Surrogate-model predictions

rhombohedral LaAlO3, F on the O site next to Ni substituting for La by estimated HSE06 (remark: shallow levels aren't counted) => thermodynamic charge transition level (-1/-2) from the valence band 4.62 eV
3C-SiC, interstitial Co beside B substituting for Si by ML-HSE06 (remark: shallow levels aren't counted) => E(+1/0) − E_VBM 1.52 eV